{"formula": "amorphous Ni95Ti5 oxide", "xc": "ML-r2SCAN", "remark": "a learned potential made the glass", "dielectric constant κ (static)": 13}
{"formula": "a-Sn0.86W0.07Ga0.07O2.04", "xc": "ML-r2SCAN", "remark": "a learned potential made the glass", "dielectric constant κ (static)": 15}
{"formula": "a-Na0.71Ta0.25Ti0.04O1.06", "xc": "ML-r2SCAN", "remark": "a learned potential made the glass", "dielectric constant κ (static)": 11}
{"formula": "amorphous silicon aluminum phosphorus boron oxynitride (Al/(Si+Al+P+B) = 0.38, P/(Si+Al+P+B) = 0.14, B/(Si+Al+P+B) = 0.07, N/(N+O) = 0.5)", "xc": "ML-r2SCAN", "remark": "a learned potential made the glass", "dielectric constant κ (static)": 8}
{"formula": "a-Si0.58Lu0.19Nb0.12Hf0.11O1.965", "xc": "ML-r2SCAN", "remark": "a learned potential made the glass", "dielectric constant κ (static)": 8}
{"formula": "a-Al0.72Mg0.28O1.36", "xc": "ML-r2SCAN", "remark": "a learned potential made the glass", "dielectric constant κ (static)": 9}
{"formula": "amorphous Hf83Pb17 oxide", "xc": "ML-r2SCAN", "remark": "a learned potential made the glass", "dielectric constant κ (static)": 20}
{"formula": "amorphous Ta51Nb36Lu13 oxide", "xc": "ML-r2SCAN", "remark": "a learned potential made the glass", "dielectric constant κ (static)": 19}
{"formula": "a-Ge0.24Sb0.4Te0.28Se0.08", "xc": "ML-r2SCAN", "remark": "a learned potential made the glass", "dielectric constant κ (static)": 38}
{"formula": "amorphous Ti46Hf40Al14 oxide", "xc": "ML-r2SCAN", "remark": "a learned potential made the glass", "dielectric constant κ (static)": 21}
{"formula": "amorphous Ta63Mo32Ge5 oxide", "xc": "ML-r2SCAN", "remark": "a learned potential made the glass", "dielectric constant κ (static)": 17}
{"formula": "amorphous Al66Ca18Si8B8 oxide", "xc": "ML-r2SCAN", "remark": "a learned potential made the glass", "dielectric constant κ (static)": 8}